Surrogate-model predictions for known or invented materials (not first-principles results):

ML-r²SCAN run on Al3Ga on amorphous ZrO2 (remark: a learned potential made the glass; this method failed a lab check) finished: effective work function = 3.69 eV
ML-r²SCAN run on Mo5Si3 on CdZnTe2(110) finished: interface energy = 1.68 J/m²
ML-r²SCAN run on MgAl2AsSeS (P1) finished: formation energy = -0.95 eV per atom
ML-r²SCAN run on Ta4C3(11-20) (R3m) finished: surface energy = 2.96 J/m²
ML-HSE06 run on RaCaSiSnO6 (F-43m) finished: predicted band gap = 3.51 eV
ML-r²SCAN+rVV10 run on amorphous Sn45In23Zn17W15 oxide (remark: a learned potential made the glass) finished: density = 6.64 g/cm³
ML-r²SCAN+rVV10 run on Ba4Zn2Sb2AsP (Cm) finished: formation energy = -1.08 eV per atom
ML-r²SCAN run on Mg4Nb4Al3BO20 (P1) finished: bulk modulus = 175 GPa
ML-r²SCAN run on La2FeSn4 (Amm2) finished: plasma frequency = 2.05 eV
ML-r²SCAN+rVV10 run on BaY2Se4 (Cmcm) finished: bulk modulus = 57 GPa
ML-r²SCAN run on V3Pd on 6H-SiC(000-1) finished: interface energy = 1.43 J/m²
ML-r²SCAN run on Cu7Co (Fm-3m) finished: phonon-limited resistivity at 300 K = 4.7 μΩ cm